Values estimated by a neural network (not first-principles results):

With ML-r²SCAN, we obtain for the iridium gold antimonide IrAuSb4 (space group P2_1/c, no. 14) a permittivity at 633 nm (ε2) of 34.